ML-r²SCAN predicts that Ag6 Ca8 In2 Mn1 Pd10 [I4/mmm] has a reflectance (633 nm) of 66.0 %.
ML-r²SCAN predicts that SrGa4Ag8 [I4/mmm] has a reflectance (633 nm) of 74.6 %.
ML-r²SCAN+rVV10 gives O1 Sb3 Zn3 [R-3] a reflectance (633 nm) of 46.8 %.
ML-r²SCAN gives Al6 Ca1 Cu1 [P4/mmm] a reflectance (633 nm) of 56.7 %.
ML-r²SCAN predicts that C6 Co1 La3 [Amm2] has a reflectance (633 nm) of 42.9 %.
ML-r²SCAN gives IrNiGe [P63/mmc] a reflectance (633 nm) of 52.4 %.
ML-r²SCAN gives Ga27 Hf4 Ru15 Zr2 [Cmmm] a reflectance (633 nm) of 51.2 %.
ML-r²SCAN gives Cu4 Mg1 Sn3 Y2 [P-6m2] a reflectance (633 nm) of 48.3 %.
ML-r²SCAN predicts that Ge16 Pt7 Zr6 [Fm-3m] has a reflectance (633 nm) of 55.7 %.
ML-r²SCAN gives In2 Rh3 Si2 Tl4 U1 [R3m] a reflectance (633 nm) of 58.3 %.
ML-r²SCAN gives Y10AuSb7 [P-31m] a reflectance (633 nm) of 35.5 %.
ML-r²SCAN predicts that N4 Nb1 Zr3 [Cmmm] has a reflectance (633 nm) of 89.1 %.
ML-r²SCAN gives Co6 Nb5 Ta2 [R-3m] a reflectance (633 nm) of 60.8 %.
ML-r²SCAN gives Ca3 Ge6 Ir2 Pd7 Th2 Zn3 [P4/mmm] a reflectance (633 nm) of 51.8 %.
ML-r²SCAN gives P4 Tb3 W7 [C2/m] a reflectance (633 nm) of 49.9 %.
ML-r²SCAN gives C4 Cr3 Nb1 [R-3m] a reflectance (633 nm) of 55.0 %.